| crystal | symmetry | method | remark | result |
|---|---|---|---|---|
| C₇H₉N₂NaO₆ | P-1 | ML-r2SCAN+rVV10 | - | incompressibility 21.9 GPa |
| ScAu contact to aluminum nitride (000-1) | - | ML-DFT (r2SCAN) | - | interfacial energy 1.39 J m⁻² |
| Ag₂CuAuO₄ | Immm | ML-hybrid DFT (HSE06) | - | predicted E_g 0.45 eV |
| Zr₀.₉Hf₀.₁O₂ on top of gallium nitride | - | ML-r2SCAN with hybrid band edges | a learned potential made the glass; this method failed a lab check | electron tunneling barrier 1.33 eV |